SnPb2O3 (Immm) was studied in ML-r²SCAN+rVV10, where its predicted energy band gap equals 0.00 eV. Within ML-r2SCAN, CrGe₂Sc₄Y (P4/mmm) is found to have a predicted energy band gap of 0.00 eV. Within ML-r2SCAN, TiTl₂V (I4/mmm) is found to have a predicted energy band gap of 0.00 eV. Au₄BaSn₆ (P-6m2) was studied in ML-r2SCAN, where its predicted energy band gap equals 0.00 eV. AsGa₅Li₂Rh₃Ti₃ (Pmm2) was studied in ML-r2SCAN, where its predicted energy band gap equals 0.00 eV. HfO₄Pt (P2/m) was studied in ML-r2SCAN, where its predicted energy band gap equals 1.01 eV. CsYCoSe3 (Cmcm) was studied in ML-r²SCAN+rVV10, where its predicted energy band gap equals 1.06 eV. Al₃Ca₂Pt (P6₃/mmc) was studied in ML-r2SCAN, where its predicted energy band gap equals 0.00 eV. wurtzite boron antimonide was studied in ML-r²SCAN+rVV10, where its predicted energy band gap equals 0.84 eV. AcLuPt₂ (Pnma) was studied in ML-r2SCAN, where its predicted energy band gap equals 0.00 eV. Within ML-r2SCAN, Br₂Ca₆IN₃ (P-3m1) is found to have a predicted energy band gap of 2.69 eV. Within ML-vdW-DF-cx, La₃ScSe₈ (C2/c) is found to have a predicted energy band gap of 0.33 eV. Within ML-r²SCAN+rVV10, AgBa₂HfTe₅ (Cmc2₁) is found to have a predicted energy band gap of 0.00 eV. Within ML-r2SCAN, Dy3Ga6BiO15 (Ia-3d) (remark: 4f levels left out) is found to have a predicted energy band gap of 3.79 eV. La₃S₄Te₉Ti₂ (I4₁/amd) was studied in ML-r²SCAN+rVV10, where its predicted energy band gap equals 0.00 eV. As₂DyK₃Se₈ (C2/c) was studied in ML-r²SCAN+rVV10 (remark: 4f levels left out), where its predicted energy band gap equals 1.20 eV. Within ML-r2SCAN, BaIn₄Pd₂Y (Amm2) is found to have a predicted energy band gap of 0.00 eV. Ba₆Co₅S₁₆ (R-3m) was studied in ML-r2SCAN, where its predicted energy band gap equals 0.00 eV. Within ML-r2SCAN, FeGeLa₃ (C2/m) is found to have a predicted energy band gap of 0.00 eV. Within ML-r²SCAN+U, arsenic monoxide (Pmmn) is found to have a predicted energy band gap of 0.23 eV. C₆Cs₂Pd₃Rb₄ (C222₁) was studied in ML-r2SCAN, where its predicted energy band gap equals 1.71 eV. Within ML-r2SCAN, C₅Mn₁₂V₈ (Pmmm) is found to have a predicted energy band gap of 0.00 eV. Within ML-r2SCAN, Y4Bi3Te (I4/mmm) is found to have a predicted energy band gap of 0.00 eV. Within ML-r2SCAN, Pd₂Si₂Y (Pm-3) is found to have a predicted energy band gap of 0.00 eV.